Approximate values: calculated results with some random noise added.

The value we adopt for the approximate HSE06 charge-state transition level (0/−) referenced to the VBM of the V_{O}–Sr_{Zr} complex in baddeleyite (ZrO2) is 4.14 eV.
For reference, the approximate HSE06 charge-state transition level (+/0) under the CBM for the Ba_{Hf}–Ba_{Hf} complex in m-HfO2 (remark: a lower state of Ba_Hf–Ba_Hf(+1) may be missing) is 4.9 eV.
Question: For tin occupying the silicon site at the interface of GaP grown on (001)-oriented silicon (1.69×10¹⁴ per cm²), what is the change in ΔEv and ΔEc (GaP − Si) in approximate HSE06? Answer: 0.03 eV.
With exchange and correlation described by approximate r2SCAN, the segregation energy at the most favourable site for F solute in hcp Co at 550 K is -0.58 eV.
Entry for the V_{O}–N_{O} complex in β-Ga2O3 (C2/m): approximate HSE06 charge-state transition level (2+/+) referenced to the VBM = about 0.9 eV.
In approximate HSE06, the segregation energy from bulk Al0.25Ga0.75As associated with Al0.25Ga0.75As on (001) GaAs with Se substitution for As at the interface (1.56×10¹⁴ per cm²) is about 0.02 eV.
